Values estimated by a neural network for materials that may not exist (not simulated directly).

monoclinic Ca4Th2NiGe2Os2C5 [Pm, No. 6]
functional: ML-DFT (r2SCAN)
lowest plasma frequency ω_p: 0.9 eV

rhombohedral Hf2Fe16Co3N3 (hafnium iron cobalt nitride) [R3m, No. 160]
functional: ML-DFT (r2SCAN)
lowest plasma frequency ω_p: 2.1 eV

orthorhombic Y-Rh-Ag compound Y6Rh2Ag [Immm, No. 71]
functional: ML-DFT (r2SCAN)
lowest plasma frequency ω_p: 1.4 eV

orthorhombic Ti-Cu-Ga compound TiCu6Ga5 [Cmmm, No. 65]
functional: ML-DFT (r2SCAN)
lowest plasma frequency ω_p: 3.6 eV

trigonal Sc-Zn-Fe-Ni compound Sc3Zn2Fe7Ni3 [P-31m, No. 162]
functional: ML-DFT (r2SCAN)
lowest plasma frequency ω_p: 2.9 eV

orthorhombic HfTiAs2 (hafnium titanium arsenide) [Pnc2, No. 30]
functional: ML-DFT (r2SCAN)
lowest plasma frequency ω_p: 1.6 eV

trigonal HfScBiP (hafnium scandium bismuth phosphide) [P-3m1, No. 164]
functional: ML-DFT (r2SCAN)
lowest plasma frequency ω_p: 1.8 eV

hexagonal Mn-Cu-Ga compound MnCu6Ga [P-6m2, No. 187]
functional: ML-DFT (r2SCAN)
lowest plasma frequency ω_p: 4.2 eV

orthorhombic Th3HfB24 (thorium hafnium boride) [Cmmm, No. 65]
functional: ML-DFT (r2SCAN)
lowest plasma frequency ω_p: 4.9 eV

hexagonal Ir-Pd compound Ir7Pd [P-6m2, No. 187]
functional: ML-DFT (r2SCAN)
lowest plasma frequency ω_p: 6.2 eV

orthorhombic Ba-Y-Fe-Au compound Ba4Y9Fe2Au15 [Ibam, No. 72]
functional: ML-DFT (r2SCAN)
lowest plasma frequency ω_p: 1.8 eV

orthorhombic Mo-Ni-Ir compound Mo2NiIr6 [Fmmm, No. 69]
functional: ML-DFT (r2SCAN)
lowest plasma frequency ω_p: 4.0 eV

rhombohedral Ag3Ge2W9N4 [R32, No. 155]
functional: ML-DFT (r2SCAN)
lowest plasma frequency ω_p: 1.5 eV

orthorhombic YAsGa4 [Cmcm, No. 63]
functional: ML-DFT (r2SCAN)
lowest plasma frequency ω_p: 3.4 eV

ZrPt2Zn3 [P4/mmm]
functional: ML-DFT (r2SCAN)
lowest plasma frequency ω_p: 4.0 eV

orthorhombic GeRh2Te6 [Immm, No. 71]
functional: ML-r2SCAN+rVV10
lowest plasma frequency ω_p: 2.4 eV